Surrogate-model predictions

1. P3121 IrGe4(10-11) on P-6m2 WN(10-10): ML-r²SCAN+rVV10 work of separation 0.97 J/m²
2. R-3m RbLaSe2(10-14) on P4/nmm AgLaOS(001): ML-r²SCAN+rVV10 work of separation 1.03 J/m²
3. P63/mmc Nb2GaC(0001) on Fm-3m ZrN(100): ML-r²SCAN+rVV10 work of separation 2.64 J/m²
4. fcc Ac(111)/hexagonal TiSe(10-10) interface: ML-r²SCAN+rVV10 work of separation 1.66 J/m²
5. orthorhombic RuB2(001)/C15 ScNi2(110) interface: ML-r²SCAN+rVV10 work of separation 4.74 J/m²
6. β-Ta2N(11-2-1)/tetragonal TiAl3(101) interface: ML-r²SCAN+rVV10 work of separation 3.72 J/m²
7. Co(0001) on MoSi2(110) (molybdenum disilicide structure): ML-r²SCAN+rVV10 (remark: this method has passed no lab check, and failed one on pairs that react) work of separation 4.08 J/m²
8. tetragonal V8N(110)/orthorhombic Cs2P3(111) interface: ML-r²SCAN+rVV10 (remark: this method failed a lab check: work of separation) work of separation 1.09 J/m²
9. Fm-3m TbAs(100) on P63mc MoN(10-10): ML-r²SCAN+rVV10 work of separation 2.14 J/m²
10. trigonal V6C5(0001)/orthorhombic LaAsTe(100) interface: ML-r²SCAN+rVV10 (remark: this method failed a lab check: work of separation) work of separation 1.42 J/m²
11. cubic BaSe(100)/rhombohedral AgInO2(01-12) interface: ML-r²SCAN+rVV10 work of separation 0.79 J/m²
12. hexagonal WN(0001)/cubic Ge(100) interface: ML-r²SCAN+rVV10 (remark: this method failed a lab check: work of separation) work of separation 3.4 J/m²
13. P42/mnm V8N(110) on Fm-3m LiI(100): ML-r²SCAN+rVV10 (remark: this method failed a lab check: work of separation) work of separation 0.89 J/m²
14. tetragonal MoSi2(001)/rhombohedral Bi(0001) interface: ML-r²SCAN+rVV10 work of separation 0.79 J/m²
15. Fm-3m HfC(100) on P63/mmc Zr2InN(0001): ML-r²SCAN+rVV10 work of separation 3.31 J/m²
16. hexagonal WC(10-10)/tetragonal Y2BiO2(101) interface: ML-r²SCAN+rVV10 work of separation 1.52 J/m²
17. P6/mmm YCu5(10-10) on Pnnm In4Se3(100): ML-r²SCAN+rVV10 (remark: this method failed a lab check: work of separation) work of separation 2.21 J/m²
18. P21212 Pd7Se4(100) on I4/mcm Ir3Si(001): ML-r²SCAN+rVV10 work of separation 3.17 J/m²
19. Fm-3m DyH2(111) on F-43m YPtSb(110): ML-r²SCAN+rVV10 (remark: this method failed a lab check: work of separation) work of separation 1.71 J/m²
20. P-3m1 ZrTe2(0001) on I4/mmm Ba2ZrO4(110): ML-r²SCAN+rVV10 (remark: this method failed a lab check: work of separation) work of separation 0.37 J/m²
21. fluorite-type NiSi2(111)/orthorhombic YGe(010) interface: ML-r²SCAN+rVV10 work of separation 2.07 J/m²
22. monoclinic MgWO4(110)/rhombohedral ScBO3(10-14) interface: ML-r²SCAN+rVV10 work of separation 1.8 J/m²
23. Pmc21 AlInN2(010) [wurtzite (10-10)] on P21/c LaVO4(010): ML-r²SCAN+rVV10 work of separation 0.95 J/m²
24. bcc W(100)/cubic LaPb3(100) interface: ML-r²SCAN+rVV10 work of separation 2.8 J/m²
25. Fm-3m Ac(111) on P2/c YTaO4(010): ML-r²SCAN+rVV10 (remark: this method failed a lab check: work of separation) work of separation 1.2 J/m²
26. fcc Pt(111)/monoclinic Sr2Ru3O10(100) interface: ML-r²SCAN+rVV10 work of separation 1.18 J/m²
27. hexagonal CdSe(11-20)/rhombohedral ZnCO3(10-14) interface: ML-r²SCAN+rVV10 work of separation 0.28 J/m²
28. tetragonal Ti4O5(101)/orthorhombic GeSe(100) interface: ML-r²SCAN+rVV10 (remark: this method failed a lab check: work of separation) work of separation 2.07 J/m²
29. Zn(0001) on MgSiN2(100): ML-r²SCAN+rVV10 (remark: this method failed its lab check) work of separation 1.4 J/m²
30. orthorhombic Ta5B6(010)/hexagonal BaAg5(11-21) interface: ML-r²SCAN+rVV10 work of separation 2.93 J/m²
31. α-Pa(110)/orthorhombic AlInN2(010) [wurtzite (10-10)] interface: ML-r²SCAN+rVV10 (remark: this method failed a lab check: work of separation) work of separation 3.96 J/m²
32. hexagonal YB2(10-11)/δ-UO3(110) interface: ML-r²SCAN+rVV10 (remark: this method failed a lab check: work of separation) work of separation 2.21 J/m²